Neural-network predictions (not first-principles results)

When MgZn3S4 (P-1) is calculated with ML-GW (G0W0@r2SCAN), the predicted band gap is 4.07 eV.
We ran ML-r2SCAN with HSE06 band edges on a Sn_In center in In3GaO6 (R-3) (remark: further charges may be stable) and found that its transition level above valence band (+1/0) is 2.94 eV.
When Ho on Sr's site in Sr9Cu2Zn4O14 (C2/m) (in the growth that favours it most) is calculated with ML-r2SCAN with HSE06 band edges (remark: further charges may be stable), the formation energy with Fermi level in mid gap is 0.67 eV.
When MgPd2ZnAl2 (P-3m1) is calculated with ML-DFT-r2SCAN, the bulk modulus is 117 GPa.